Estimated by a model fitted to DFT

When In migration by the vacancy mechanism in HfO2 (P21/c) (monoclinic, on Hf's site, paired with a vacancy of Hf, charge -5) is calculated with surrogate r²SCAN, the migration barrier is 2.32 eV.
We ran surrogate r²SCAN on diffusion of interstitial Hf in 3C-carborundum (net charge 0) and found that its migration barrier is 1.76 eV.
When Mo migration by the interstitial mechanism in GeO2 (P42/mnm) (rutile, charge +4) is calculated with surrogate r²SCAN, the migration barrier is 2.12 eV.
We ran estimated r²SCAN on diffusion of interstitial H in zincblende boron monoarsenide (singly negative) and found that its migration barrier is 1.11 eV.
When diffusion of interstitial F in ordered zincblende In0.5Ga0.5As (singly positive) is calculated with surrogate r²SCAN, the migration barrier is 1 eV.
When N migration by the interstitial mechanism in Si (Fd-3m) (diamond-cubic, charge 0) is calculated with ML-predicted r²SCAN, the migration barrier is 1.14 eV.
We ran estimated r²SCAN on diffusion of Zn-site Zr via Zn vacancies in ZnO (zinc(II) oxide) (net charge 0) and found that its migration barrier is 1.46 eV.
We ran surrogate r²SCAN on Te migration by the vacancy mechanism in Y2O3 (Ia-3) (bixbyite, on O's site, paired with a vacancy of O, charge 0) and found that its migration barrier is 3.13 eV.
We ran surrogate r²SCAN on diffusion of N-site S via N vacancies in orthorhombic disilicon dinitride oxide (doubly negative) and found that its migration barrier is 4.62 eV.
When diffusion of C-site vanadium via C vacancies in diamond-cubic carbon (singly positive) is calculated with ML-estimated HSE, the migration barrier is 7.93 eV.
When diffusion of Si-site Bi via Si vacancies in orthorhombic nickel monosilicide is calculated with ML-predicted r²SCAN, the migration barrier is 1.99 eV.
When diffusion of interstitial vanadium in InP (indium(III) phosphide) (singly positive) is calculated with surrogate HSE, the migration barrier is 1.04 eV.
When diffusion of Zr-site Mg via Zr vacancies in tetragonal zirconium oxide (net charge -6) is calculated with ML-HSE, the migration barrier is 2.67 eV.
We ran estimated HSE on Cu migration by the vacancy mechanism in BeO (P63mc) (wurtzite, on Be's site, paired with a vacancy of Be, charge -2) and found that its migration barrier is 1.93 eV.
When diffusion of Ni-site Se via Ni vacancies in fluorite-type nickel disilicide is calculated with ML-r²SCAN, the migration barrier is 3.16 eV.
We ran estimated r²SCAN on diffusion of interstitial N in corundum aluminium oxide (singly positive) and found that its migration barrier is 2.65 eV.
We ran estimated r²SCAN on diffusion of interstitial N in cuprite dicopper oxide (singly negative) and found that its migration barrier is 0.95 eV.
We ran surrogate r²SCAN on diffusion of Zr-site Lu via Zr vacancies in rocksalt zirconium mononitride and found that its migration barrier is 4.36 eV.
We ran ML-estimated HSE on diffusion of interstitial Ge in zircon-type ZrSiO4 (net charge +4) and found that its migration barrier is 1.05 eV.
When Zr migration by the interstitial mechanism in ZnS (F-43m) (zinc-blende, charge 0) is calculated with ML-r²SCAN, the migration barrier is 1.17 eV.
When diffusion of interstitial Pd in ZnTe (zinc telluride) (doubly positive) is calculated with surrogate r²SCAN, the migration barrier is 0.61 eV.
We ran ML-HSE on diffusion of interstitial Nb in MgO (magnesia) (net charge 0) and found that its migration barrier is 0.85 eV.
We ran surrogate r²SCAN on diffusion of interstitial Ru in zincblende boron nitride (net charge 0) and found that its migration barrier is 1.4 eV.
We ran ML-estimated r²SCAN on diffusion of interstitial Sb in bulk 2H-molybdenum(IV) sulfide (singly negative) and found that its migration barrier is 1.03 eV.
When Fe migration by the interstitial mechanism in LaAlO3 (R-3c) (rhombohedral, charge +1) is calculated with ML-predicted HSE, the migration barrier is 1.79 eV.
When Ta migration by the interstitial mechanism in CdTe (F-43m) (zinc-blende, charge +2) is calculated with surrogate HSE, the migration barrier is 1.26 eV.
We ran surrogate r²SCAN on diffusion of interstitial Co in ordered zincblende Si0.5Ge0.5 (net charge 0) and found that its migration barrier is 0.39 eV.
We ran surrogate HSE on diffusion of Ti-site Be via Ti vacancies in rutile titania (net charge -6) and found that its migration barrier is 1.46 eV.
We ran ML-predicted r²SCAN on diffusion of N-site Mg via N vacancies in WC-type tantalum mononitride and found that its migration barrier is 4.8 eV.
We ran ML-predicted r²SCAN on diffusion of Sc-site Ta via Sc vacancies in bixbyite scandium(III) oxide (triply negative) and found that its migration barrier is 3.28 eV.
We ran estimated r²SCAN on diffusion of O-site C via O vacancies in zircon-type hafnium orthosilicate (doubly positive) and found that its migration barrier is 2.47 eV.
We ran ML-estimated r²SCAN on diffusion of interstitial Ba in β-gallia (doubly positive) and found that its migration barrier is 1.04 eV.